CsLuSnSe3 in P2_1/m; ML-r2SCAN+rVV10 shifted to the HSE06 gap; direct absorption at 589 nm 4 per μm
Na5CaVP4 in P-4; ML-r2SCAN shifted to the HSE06 gap; direct absorption at 589 nm 10 per μm
Ba2AlGeN in P2_1/m; ML-r2SCAN+rVV10 shifted to the HSE06 gap; direct absorption at 589 nm 34 per μm
VF4 in I4/mmm; ML-r2SCAN+rVV10 shifted to the HSE06 gap; direct absorption at 589 nm 0 per μm
CsYScAg3Te5 in P-1; ML-r2SCAN shifted to the HSE06 gap; direct absorption at 589 nm 4 per μm
Fr2PdF6 in Fm-3m; ML-r2SCAN+U shifted to the HSE06 gap; direct absorption at 589 nm 0 per μm
Y2ZnS4 in P2_1/m; ML-r2SCAN shifted to the HSE06 gap; direct absorption at 589 nm 0 per μm
Rb2TcI4Cl2 in P-1; ML-r2SCAN+rVV10 shifted to the HSE06 gap; direct absorption at 589 nm 0 per μm
Zr11TaO24 in P1; ML-r2SCAN+U shifted to the HSE06 gap; direct absorption at 589 nm 1 per μm
GeAl2Se2S2 in Cccm; ML-r2SCAN+rVV10 shifted to the HSE06 gap; direct absorption at 589 nm 0 per μm
TeAs2 in R3c; ML-r2SCAN shifted to the HSE06 gap; direct absorption at 589 nm 66 per μm
GaGeMoO6 in P42nm; ML-r2SCAN+U shifted to the HSE06 gap; direct absorption at 589 nm 0 per μm